- C₂₅H₂₄CuN₈O₃P [P1]: ML-r²SCAN+rVV10 mean atomic volume 9.83 A^3/atom
- RuSbS [P2₁/c]: ML-vdW-DF-cx mean atomic volume 17.9 A^3/atom
- C₁₆H₆AuCuF₁₀N₂ [P1]: ML-r²SCAN+rVV10 mean atomic volume 11.3 A^3/atom
- BaCu2BTe4 [I-42m]: ML-r²SCAN+rVV10 mean atomic volume 26.2 A^3/atom
- Zr₁₄NbAl intermetallic [Cmmm]: ML-r²SCAN mean atomic volume 22.3 A^3/atom
- Y₄O₇ (yttrium oxide) [P-1]: ML-HSE06 mean atomic volume 13.6 A^3/atom
- Ce₆Ni₆B₁₆O [Cm]: ML-r²SCAN mean atomic volume 11.2 A^3/atom
- Nb₃AsN [Pm-3m]: ML-r²SCAN mean atomic volume 14.9 A^3/atom
- Sr2Mn3(HPO4)2(PO4)2 [P21/c]: ML-r²SCAN+U mean atomic volume 11.9 A^3/atom
- CaGaO₂Br [C2/m]: ML-r²SCAN mean atomic volume 17.4 A^3/atom
- La₂Pt₇GaAs₃ (lanthanum platinum gallium arsenide) [I-4m2]: ML-r²SCAN mean atomic volume 18.8 A^3/atom
- ordered Co₂Si₃Mo₀.₅W₀.₅P₃ [Cc]: ML-r²SCAN mean atomic volume 13.4 A^3/atom